tetragonal Sr2InFeCu4Ge4 [I4/mmm] | ML-r2SCAN | shear modulus G 41.3 GPa
(010) orthorhombic CsZn2HP2O8 surface [Cmce], from the bulk band edges | ML-HSE06 | ionization energy 6.85 eV
amorphous Zr–Te–O (23 at.% Zr, 10.3 at.% Te and 66.7 at.% O) | ML-r2SCAN+rVV10 (remark: a learned potential made the glass) | mass per unit volume 5.38 g/cm³
tetragonal Li2YNpF8 [I-4] | ML-r2SCAN | ΔH_f -3.90 eV atom⁻¹